These calculated values have been blurred a little, so none is exact

With approximate r2SCAN, we obtain for Ni atom at an interstitial site in the 0 charge state in orthorhombic YF3 a rate-limiting migration barrier (along [0 1 0]) of 0.72 eV.
Calculations on Cl on interstitial sites with charge -1 in Cu2O (cuprite) with approximate r2SCAN (remark: The lowest form's or the saddle's largest moves, in the smaller cell and then in HSE06, add up to over 0.8 Å, so HSE06's value is less sure) yield a hopping barrier for long-range diffusion (in all three dimensions) of 0.18 eV.
With approximate r2SCAN, we obtain for As interstitial, q = -1 in quartz-type GeO2 a migration barrier (at least along [0 0 1]) of 1.34 eV.
Calculations on Cl migration by the interstitial mechanism in Al2O3 [R-3c] (corundum, charge -1) with approximate r2SCAN (remark: In r2SCAN a form with the displaced host atom further from the guest, or the host further rearranged, lies up to 0.2 eV below the lowest compact form; The r2SCAN search in 270 sites also met a path whose top is at only about 0.8 eV) yield a migration barrier (in all three dimensions) of 1.13 eV.
With approximate HSE06, we obtain for the interstitial B atom [-1] in BeO (wurtzite) a kinetic barrier to long-range diffusion (within the (0 0 1) plane) of 0.77 eV.
With approximate r2SCAN, we obtain for substitutional Cu on the Nb sublattice diffusing with a Nb vacancy in Nb (bcc) a migration barrier (in all three dimensions) of 0.74 eV.
With approximate r2SCAN, we obtain for migration of interstitial Zr in Si [Fd-3m] (diamond-cubic, charge 0, unpaired electrons: 2) (remark: At the lowest form or the saddle a carrier is only weakly bound, and spreads over much of the supercell) a diffusion barrier (in all three dimensions) of 2.04 eV.
Calculations on Mo on interstitial sites [+1] in WS2 [P63/mmc] (bulk 2H, unpaired electrons: 5) with approximate HSE06 (remark: r2SCAN's barrier changed by -0.10 eV from the smaller supercell to the larger, so it may not be converged in the cell's size) yield a long-range migration barrier (within the (0 0 1) plane) of 0.37 eV.
With approximate HSE06, we obtain for Br migration by the interstitial mechanism in CdTe [F-43m] (zinc-blende, charge +1) an energy barrier for diffusion (excluding formation) (in all three dimensions) of 0.33 eV.
Calculations on mobile interstitial S, q = -2 in zinc-blende ZnTe with approximate r2SCAN yield a long-range migration barrier (in all three dimensions) of 1.28 eV.
Calculations on interstitial Au in the +1 charge state in GaAs (zinc-blende) with approximate r2SCAN yield a migration enthalpy (in all three dimensions) of 0.27 eV.
Calculations on Pd on interstitial sites, q = +2 in SnO2 [P42/mnm] (rutile) with approximate r2SCAN yield a long-range migration barrier (along [0 0 1]) of 1.01 eV.
With approximate r2SCAN, we obtain for Ge on Sc moving with a neighbouring V_Sc with charge -2 in bixbyite Sc2O3 a hopping barrier for long-range diffusion (in all three dimensions) of 2.06 eV.
With approximate HSE06, we obtain for interstitial As in charge state +1 in GaP [F-43m] (zinc-blende) a rate-limiting migration barrier (in all three dimensions) of 1.07 eV.
Calculations on N interstitial, q = -3 in Y2O3 (bixbyite) with approximate HSE06 (remark: In r2SCAN a form with the displaced host atom further from the guest, or the host further rearranged, lies up to 0.3 eV below the lowest compact form) yield a hopping barrier for long-range diffusion (in all three dimensions) of 2.1 eV.
Calculations on the Zn interstitial carrying total charge 0 in zinc-blende BAs with approximate HSE06 (remark: In r2SCAN a form with the displaced host atom further from the guest, or the host further rearranged, lies up to 0.3 eV below the lowest compact form) yield a diffusion barrier (in all three dimensions) of 0.56 eV.
With approximate r2SCAN, we obtain for the Na interstitial, q = +1 in hexagonal La2O3 a migration barrier (within the (0 0 1) plane) of 1.66 eV.
Calculations on migration of interstitial Cr in GaSb [F-43m] (zinc-blende, charge +1, unpaired electrons: 5) with approximate r2SCAN yield an energy barrier for diffusion (excluding formation) (in all three dimensions) of 0.07 eV.
With approximate r2SCAN, we obtain for Ge atom at an interstitial site [0] in SiC (3C) a kinetic barrier to long-range diffusion (in all three dimensions) of 1.43 eV.